NdPa3AgSbO12 (R-3c) / ML-r2SCAN / mh* along c 8.6 m_0